Estimates, from a fitted model

Columns: ML-estimated band gap [eV]; ML-estimated high-frequency relative permittivity
MgCu2SiS3.98Se0.02 3.2, 5.5
PdSeO 1.1, 11.1
Sb₂.₈₂Bi₀.₁₈IO₄ 2.4, 5.8
GdAsSe 0.8, 14.6
Ba₈Ga₁₀Eu₁₂O₄₁ 3.2, 4.10
Hg0.9Be0.1Se 0.54, 10.6
TiO₁.₄S₀.₆ 1.5, 7.5
K₃Fe₂In₃S₁₂ 1.6, 5.1
Rb₂GeI₆ 1.3, 4.73
HOsO3 0.65, 12.9
O₃P₀.₉₂As₀.₀₈ 5.2, 2.42
Li₀.₉Cs₀.₁Ba₂Co₂N₃ 0.57, 8.2
Ba₂FeOsO₆ 1.0, 6.7
MnPd₀.₀₆S₀.₉₄O₄ 4.0, 2.81
KMnO3 1.6, 4.00
Cu₁.₉₂N₀.₀₈₅₅O₀.₉₉F₀.₀₀₄₅ 2.5, 6.4